# Estimates from a network trained on simulations (not simulated directly)

ML-DFT-r2SCAN run on WMgFe14 in P4/mmm finished: volume magnetization μ_0M = 2.04 T